compound  symmetry  method  result
InCu3MnS4  Ama2  ML-HSE06 hybrid DFT  electronic zero-frequency reflectivity R(0) 0.197
Ru3ZrSc2  P4/mmm  ML-r2SCAN meta-GGA  site magnetic moment (max.) 0.257 Bohr magnetons